Estimates for ideal, clean interfaces

{"compound": "cubic ScPd3(110)/orthorhombic Pd3Te2(010)", "method": "ML-predicted r2SCAN+rVV10", "work of separation (WoS) [J/m2]": 2.8}